# Surrogate-model predictions for real and hypothetical materials (not simulated directly)

Within ML-r2SCAN, Cs2Ti3Nb3Sn2Bi8 (I4/mmm) is found to have a modulus of rigidity of 17.8 GPa.
Within ML-r2SCAN, Rb₂TeS (Pnma, no. 62) is found to have a modulus of rigidity of 8.0 GPa.